Estimated by a model fitted to DFT

{"formula": "Hf0.5Zr0.5O2 in hafnia's polar orthorhombic form, with Hf and Zr in alternate (001) planes", "case": "single Mg atom replacing Hf directly beside As at a site normally held by Hf", "xc": "surrogate HSE06", "neutral binding energy [eV]": 3.26}
{"formula": "wurtzite ZnO", "case": "nearest-neighbor pair of Ti replacing a Zn atom and a Na_Zn substitution", "xc": "estimated HSE06", "complex binding energy with E_F at the valence band's top [eV]": 1.13}
{"formula": "hexagonal GaN", "case": "1NN complex of a single Be interstitial with F occupying one N site", "xc": "surrogate HSE06", "binding energy with pair and constituents neutral [eV]": 1.22}
{"formula": "polar orthorhombic HfO2", "case": "nearest-neighbour configuration of one N atom in an interstitial position and As occupying one O site", "xc": "estimated HSE06", "binding energy (positive if they attract) (As_O(+3) + N_i(+1) → As_O–N_i(+4)) [eV]": 1.54}